orthorhombic Be3CaO4 in Pmn21 / ML-r2SCAN+rVV10 / estimated band gap: 5.44 eV
Pt3Ge4IrSe4 in P1, neutral Se vacancy, Se-rich / ML-r2SCAN+rVV10 / formation energy: 2.62 eV
orthorhombic BaCu2SnS4 (CBTS) in I222, (010)-oriented surface / ML-r²SCAN / ionization energy: 5.47 eV
rhombohedral As2KPa in R-3m / ML-r2SCAN+rVV10 / mean electron effective mass: 9.4 m_e
NiAlW2O8 in P2 / ML-HSE06 / electronic permittivity: 5.37
cubic ordered LiCuMo0.5W0.5O4 in I213, gallium incorporated on the oxygen sublattice (GaO) / ML-HSE06 (remark: further charges may be stable) / transition level above valence band (0/-1): 1.64 eV
InAs/Al0.3125In0.6875P heterojunction on a (001) AlAs0.125Sb0.875 substrate / ML-HSE06 + SOC (remark: this method failed a lab check) / hole barrier from the first layer into the second: 0.26 eV
orthorhombic OsAs2 (010) on a cubic Si (110) substrate, coincidence cell 4 / ML-r2SCAN+rVV10 with HSE06 band edges / valence offset (film less substrate): -0.71 eV
triclinic FeGeS4Sn2 in P1, tin vacancy (VSn) / ML-HSE06 (remark: further charges may be stable) / transition level above valence band (0/-1): 0.28 eV
Al13AsP10Te3 in P3 / ML-r²SCAN / electronic permittivity by r2SCAN: 7.61
La3Os4Ge4 in Immm, neutral Ge vacancy, Ge-rich / ML-r²SCAN / formation energy: 2.89 eV
rhombohedral Hf9N21Sc3Ti6W in R3m / ML-r²SCAN / bulk modulus: 257 GPa
BaCO3·H2O in Ama2 / ML-r2SCAN+rVV10 / shear modulus: 18.7 GPa
iron-molybdenum-boron-carbon amorphous alloy (56 at.% Fe, 4 at.% Mo, 27 at.% B and 13 at.% C) / ML-r²SCAN (remark: a learned potential made the glass) / density: 7.05 g/cm³
tetragonal AlInP2 (100) [zincblende (110)] with a hexagonal Ru (10-10) overlayer / ML-r2SCAN+rVV10 (remark: this method failed a lab check) / work of separation: 3.35 J/m²
hexagonal VB2 (10-12) with a bixbyite Dy2O3 (110) overlayer, coincidence cell 3 / ML-r2SCAN+rVV10 (remark: this method failed a lab check) / work of separation: 2.49 J/m²
orthorhombic Ca3Cu6Ge2La in Amm2, (124)-oriented surface / ML-r2SCAN+rVV10 / work function: 3.28 eV
hexagonal Os3Th7 in P63mc / ML-r²SCAN / bulk modulus: 81 GPa
a-SiO2/(Lu,Ta)Ox/a-HfO2 (Lu:Ta = 75:25 in the interlayer) / ML-r²SCAN (remark: a learned potential made the glass; this method failed a lab check; the HfO2 is largely crystalline) / threshold shift: -0.140 V
tetragonal Ag12Be3Ge3Rb2Sc4Te22 in I-4, neutral beryllium vacancy (VBe), Be-rich / ML-r2SCAN+rVV10 / formation energy: 1.64 eV
ZnS/Ge0.40625Si0.59375 heterojunction on a (001) Si0.25Ge0.75 substrate / ML-HSE06 + SOC (remark: this method failed a lab check) / hole barrier from the first layer into the second: -1.46 eV
In0.0625Ga0.9375As0.625Sb0.375/AlP0.3125As0.6875 heterojunction on a (110) AlP0.875Sb0.125 substrate / ML-HSE06 + SOC (remark: this method failed a lab check) / hole barrier from the first layer into the second: 1.41 eV
CaHf0.25Zr0.75O3/BaSnO3 heterojunction on a (001) BaHf0.25Sn0.75O3 substrate / an ML model of a dielectric-dependent hybrid + SOC (remark: this method failed a lab check) / hole barrier from the first layer into the second: 0.12 eV
Bi0.5Y0.5ScO3/SrSnO3 heterojunction on a (001) KTaO3 substrate / an ML model of a dielectric-dependent hybrid + SOC (remark: this method failed a lab check) / hole barrier from the first layer into the second: 1.67 eV